Q: What does an ML model of a dielectric-dependent hybrid + SOC give for a β-AlGa0.75In0.25O3/β-Al1.25In0.25Ga0.5O3 heterostructure, coherently strained to (−201)-oriented β-Ga2O3 (remark: this method failed a lab check)?
A: The conduction-band offset (β-Al1.25In0.25Ga0.5O3 minus β-AlIn0.25Ga0.75O3) is 0.1 eV.

Task: estimate the ML model of a dielectric-dependent hybrid + SOC result for PbTi0.5Ge0.5O3/KTaO3 on Ba0.5Ca0.5TiO3(001) (remark: this method failed a lab check).
Answer: conduction-band offset (KTaO3 minus PbTi0.5Ge0.5O3) -0.4 eV

Task: estimate the ML model of a dielectric-dependent hybrid + SOC result for a PbTi0.75Zr0.25O3/lanthanum scandate heterostructure, coherently strained to (001)-oriented SrHfO3 (remark: this method failed a lab check).
Answer: conduction-band offset (LaScO3 minus PbZr0.25Ti0.75O3) 2.8 eV

Q: What does an ML model of a dielectric-dependent hybrid + SOC give for LaGaO3/PbHf0.5Ti0.5O3 on BiScO3(001) (remark: this method failed a lab check)?
A: The conduction-band offset (PbHf0.5Ti0.5O3 minus LaGaO3) is -1.2 eV.

Q: What does an ML model of a dielectric-dependent hybrid + SOC give for a β-Ga1.25Al0.75O3/β-Al1.5In0.25Ga0.25O3 heterostructure, coherently strained to (−201)-oriented β-Ga2O3 (remark: this method failed a lab check)?
A: The conduction-band offset (β-Al1.5In0.25Ga0.25O3 minus β-Al0.75Ga1.25O3) is 0.4 eV.

Task: estimate the ML model of a dielectric-dependent hybrid + SOC result for a BiLuO3/Pb0.5Ba0.5ZrO3 heterostructure, coherently strained to (001)-oriented GdScO3 (remark: this method failed a lab check).
Answer: conduction-band offset (Ba0.5Pb0.5ZrO3 minus BiLuO3) 0.0 eV

Q: What does an ML model of a dielectric-dependent hybrid + SOC give for a strontium stannate/potassium tantalate heterostructure, coherently strained to (001)-oriented AgNbO3 (remark: this method failed a lab check)?
A: The conduction-band offset (KTaO3 minus SrSnO3) is -0.4 eV.

Task: estimate the ML model of a dielectric-dependent hybrid + SOC result for a calcium hafnate/SrSn0.75Hf0.25O3 heterostructure, coherently strained to (001)-oriented KTa0.75Nb0.25O3 (remark: this method failed a lab check).
Answer: conduction-band offset (SrHf0.25Sn0.75O3 minus CaHfO3) -1.4 eV

Q: What does an ML model of a dielectric-dependent hybrid + SOC give for a KSb0.5Ta0.5O3/BaTi0.75Sn0.25O3 heterostructure, coherently strained to (001)-oriented BiYO3 (remark: this method failed a lab check)?
A: The conduction-band offset (BaSn0.25Ti0.75O3 minus KTa0.5Sb0.5O3) is -0.8 eV.

Task: estimate the ML model of a dielectric-dependent hybrid + SOC result for a SrTi0.25Sn0.75O3/lead hafnate heterostructure, coherently strained to (001)-oriented SrTiO3 (remark: this method failed a lab check).
Answer: conduction-band offset (PbHfO3 minus SrSn0.75Ti0.25O3) -1.0 eV

Q: What does an ML model of a dielectric-dependent hybrid + SOC give for K0.5Ag0.5NbO3/SrTiO3 on LSAT(001) (remark: this method failed a lab check)?
A: The conduction-band offset (SrTiO3 minus K0.5Ag0.5NbO3) is 0.7 eV.

Q: What does an ML model of a dielectric-dependent hybrid + SOC give for a lead zirconate/Sr0.5Ba0.5ZrO3 heterostructure, coherently strained to (001)-oriented LaYO3 (remark: this method failed a lab check)?
A: The conduction-band offset (Ba0.5Sr0.5ZrO3 minus PbZrO3) is 1.0 eV.

Task: estimate the ML model of a dielectric-dependent hybrid + SOC result for a PbTi0.75Sn0.25O3/Sr0.5Ba0.5HfO3 heterostructure, coherently strained to (001)-oriented KTaO3 (remark: this method failed a lab check).
Answer: conduction-band offset (Ba0.5Sr0.5HfO3 minus PbSn0.25Ti0.75O3) 2.2 eV

Q: What does an ML model of a dielectric-dependent hybrid + SOC give for a β-Al0.5In0.25Ga1.25O3/β-Al1.25In0.5Ga0.25O3 heterostructure, coherently strained to (010)-oriented β-Al0.75Ga1.25O3 (remark: this method failed a lab check)?
A: The conduction-band offset (β-Al1.25In0.5Ga0.25O3 minus β-Al0.5In0.25Ga1.25O3) is 0.1 eV.

Q: What does an ML model of a dielectric-dependent hybrid + SOC give for CaSnO3/SrTiO3 on AgSbO3(001) (remark: this method failed a lab check)?
A: The conduction-band offset (SrTiO3 minus CaSnO3) is -0.6 eV.

Task: estimate the ML model of a dielectric-dependent hybrid + SOC result for β-Al1.25In0.25Ga0.5O3/β-AlIn0.25Ga0.75O3 on β-In0.25Ga1.75O3(001) (remark: this method failed a lab check).
Answer: conduction-band offset (β-AlIn0.25Ga0.75O3 minus β-Al1.25In0.25Ga0.5O3) -0.1 eV

Task: estimate the ML model of a dielectric-dependent hybrid + SOC result for Sr0.5Ca0.5TiO3/SrSnO3 on PbSn0.5Ti0.5O3(001) (remark: this method failed a lab check).
Answer: conduction-band offset (SrSnO3 minus Sr0.5Ca0.5TiO3) -0.1 eV

Task: estimate the ML model of a dielectric-dependent hybrid + SOC result for a Bi0.5La0.5ScO3/potassium tantalate heterostructure, coherently strained to (001)-oriented NdScO3 (remark: this method failed a lab check).
Answer: conduction-band offset (KTaO3 minus La0.5Bi0.5ScO3) -1.0 eV

Q: What does an ML model of a dielectric-dependent hybrid + SOC give for β-Al0.5In0.5GaO3/β-AlIn0.5Ga0.5O3 on β-AlIn0.25Ga0.75O3(001) (remark: this method failed a lab check)?
A: The conduction-band offset (β-AlIn0.5Ga0.5O3 minus β-Al0.5In0.5GaO3) is 0.2 eV.

Q: What does an ML model of a dielectric-dependent hybrid + SOC give for a BaGe0.5Hf0.5O3/Ca0.5Pb0.5Sn0.5Ti0.5O3 heterostructure, coherently strained to (001)-oriented CaZrO3 (remark: this method failed a lab check)?
A: The conduction-band offset (Ca0.5Pb0.5Sn0.5Ti0.5O3 minus BaHf0.5Ge0.5O3) is -1.7 eV.

Q: What does an ML model of a dielectric-dependent hybrid + SOC give for a lead metastannate/PbSn0.5Zr0.5O3 heterostructure, coherently strained to (001)-oriented Ba0.5Sr0.5Zr0.75Ti0.25O3 (remark: this method failed a lab check)?
A: The conduction-band offset (PbZr0.5Sn0.5O3 minus PbSnO3) is 0.5 eV.

Q: What does an ML model of a dielectric-dependent hybrid + SOC give for a sodium niobate/potassium tantalate heterostructure, coherently strained to (001)-oriented YScO3 (remark: this method failed a lab check)?
A: The conduction-band offset (KTaO3 minus NaNbO3) is 0.4 eV.

Q: What does an ML model of a dielectric-dependent hybrid + SOC give for a Ca0.5Ba0.5TiO3/strontium zirconate heterostructure, coherently strained to (001)-oriented SrZrO3 (remark: this method failed a lab check)?
A: The conduction-band offset (SrZrO3 minus Ba0.5Ca0.5TiO3) is 1.9 eV.

Q: What does an ML model of a dielectric-dependent hybrid + SOC give for a β-Ga0.5Al1.5O3/β-Al0.75In0.5Ga0.75O3 heterostructure, coherently strained to (−201)-oriented β-Al0.5Ga1.5O3 (remark: this method failed a lab check)?
A: The conduction-band offset (β-Al0.75In0.5Ga0.75O3 minus β-Al1.5Ga0.5O3) is -1.1 eV.